crystal	symmetry	system	functional	remark	result
P	#2	Pt substitutional	ML-HSE	further charges may be stable	trap level Et − Ev (0/-) 1.4 eV
AlPt₆Mg	#225	-	ML-r²SCAN	-	plasma frequency 5.5 eV
Ti₈GeB₁₂(1 0 0) slab	#47	-	ML-r²SCAN	-	surface formation energy 3.1 J/m²
In₂SiS₄	#12	-	ML-r²SCAN	-	electron band mass 0.3 m_e
Te₂MoIr	#123	-	ML-r²SCAN	-	predicted band-gap energy 0.0 eV
amorphous 85.7SiO₂–12.2MgO–2Y₂O₃ (mol%)	-	-	ML-HSE	a learned potential made the glass	predicted Eg including tail states 5.8 eV
Zr₄MgSr₂Ge₃	#115	-	ML-r²SCAN	-	bulk modulus B 68 GPa
Pt₆In₂Zr₂Ba₄O₂₅	#156	-	ML-r²SCAN	-	formation energy -1.8 eV/atom
AlAs0.6875P0.3125/GaP0.625Sb0.375 on In0.1875Al0.8125As(001)	-	-	ML-HSE06 with spin–orbit coupling	this method failed a lab check	Ev(AlAs₀.₆₈₇₅P₀.₃₁₂₅) - Ev(GaP₀.₆₂₅Sb₀.₃₇₅) -0.9 eV
Sn₃Ag₄Te₆Se₂(0 1 0) slab	#38	-	ML-r2SCAN+rVV10	-	surface formation energy 0.4 J/m²
bilayer MoCu2S4	-	-	ML-r2SCAN+rVV10	this method failed a lab check	reversible work of separation per unit interface area 0.28 J/m²
C₁₇H₈Br₂O₃	#15	-	ML-r²SCAN	-	mh 6 m_e
Li9Nb2Al5F34	P-1	-	ML-r²SCAN	-	static dielectric constant 7
Ni4Ge3Sn	P21/m	-	ML-r²SCAN	-	predicted band-gap energy 0.0 eV
WIn₃O₆	#10	-	ML-r²SCAN	-	predicted band-gap energy 0.0 eV
Si₃TeS₂	#218	-	ML-r²SCAN	-	predicted band-gap energy 0.8 eV
PtY₁₁F₃₆	#1	-	ML-r2SCAN0	-	high-frequency relative permittivity 2.5
Dy2S3	C2/m	-	ML-r²SCAN	-	αV/3 at room temperature 10 ×10⁻⁶ K⁻¹
Sb2AsS2	C2/m	F on S's site	ML-r2SCAN+rVV10 with HSE06 band edges	further charges may be stable	trap level Et − Ev (+/0) 0.6 eV
PdK₂Po₂	#63	-	ML-evGW0	-	predicted band-gap energy 0.9 eV
CuF2·2H2O	Pna21	-	ML-HSE	-	predicted band-gap energy 4.8 eV
Ti₇PdSi₁₆O₄₈	#3	-	ML-r²SCAN	-	mh 11 m_e
Tm₀.₈Ta₀.₂O₁.₇/3C-SiC interface	-	-	ML-r2SCAN with hybrid band edges	a learned potential made the glass; this method failed a lab check; 4f levels left out	Ec(Tm₀.₈Ta₀.₂O₁.₇) - Ec(3C-SiC) 2.7 eV
TiCuBiO₄(1 0 2) slab	#4	-	ML-r²SCAN	-	valence band maximum below the vacuum level 4.8 eV
AlGaAs (Al fraction 0.9375)/AlGaAs (Al fraction 0.25) interface (substrate: GaAs₀.₅₆₂₅P₀.₄₃₇₅(001))	-	-	ML-HSE06 with spin–orbit coupling	this method failed a lab check	Ev(Al₀.₉₃₇₅Ga₀.₀₆₂₅As) - Ev(Al₀.₂₅Ga₀.₇₅As) -0.4 eV
C₅H₆S₄	#15	-	ML-r2SCAN+rVV10	-	mh 5 m_e
a-Ge₅₀Sb₁₁Te₃₉	-	-	ML-r2SCAN with HSE06's shift	a learned potential made the glass; this method failed a lab check	predicted Tauc gap 0.3 eV
trigonal zirconium ditelluride (0001) on monoclinic bismuth scandate (010)	-	-	ML-r2SCAN+rVV10	this method failed a lab check	work of separation (WoS) 0.3 J/m²
β-(Al₀.₆₂₅Ga₀.₃₇₅)₂O₃/β-(Al₀.₇₅Ga₀.₂₅)₂O₃ interface (substrate: β-Ga₂O₃(001))	-	-	an ML model of a dielectric-dependent hybrid with spin–orbit coupling	this method failed a lab check	Ec(β-Al₁.₅Ga₀.₅O₃) - Ec(β-Al₁.₂₅Ga₀.₇₅O₃) 0.2 eV
I-42d AgAlS2(101) on P41212 SiO2(001)	-	-	ML-r2SCAN+rVV10 with HSE06 band edges	-	Ev(AgAlS₂) - Ev(SiO₂) 3.1 eV
amorphous Y0.8Mg0.2O1.4 on Ge	-	-	ML-r2SCAN with hybrid band edges	a learned potential made the glass; this method failed a lab check	Ec(Y₀.₈Mg₀.₂O₁.₄) - Ec(Ge) 2.5 eV
ZrCa₂O₄	#139	neutral vacant O site, oxygen chemical potential at its upper limit	ML-PBE0	-	E_f 6.1 eV